Surrogate-model predictions

Compound & Symmetry & System & Functional & Remark & Result \\
\hline
polar orthorhombic HfO2 & - & nearest-neighbor pair of substitutional Zr on the Hf sublattice and Fe on the Hf site & ML-estimated HSE06 & shallow levels aren't counted & transition level above valence band (+1/0) 0.89 eV \\
β-Si3N4 & P63/m & C on Si's site next to Sn on Si's site & surrogate HSE06 & shallow levels aren't counted & +1/0 level relative to the VBM 0.6 eV \\
4H-silicon carbide & - & complex formed by substitutional Hf on the C site and substitutional vanadium on the Si site & ML-predicted HSE06 & shallow levels aren't counted & transition level above valence band (+1/0) 1.76 eV \\
wurtzite GaN & P63mc & La_Ga substitutional defect directly beside an extra Cu atom between lattice sites & ML-HSE06 & shallow levels aren't counted & transition level above valence band (+1/-1) 3.09 eV \\
alpha-Al2O3 & - & substitutional Be on the Al sublattice paired with Fe on the Al site & estimated HSE06 & shallow levels aren't counted & (-1/-2) level measured from the valence band maximum 4.77 eV \\
α-quartz SiO2 & - & nearest-neighbor pair of niobium substituting for silicon and fluorine on the oxygen site & estimated HSE06 & shallow levels aren't counted & ε(+1/0) referenced to the valence band edge 4.1 eV \\
monoclinic ZrO2 & - & Ag on Zr's site next to Ge on Zr's site & estimated HSE06 & shallow levels aren't counted & -3/-5 thermodynamic level (from VBM) 4.25 eV \\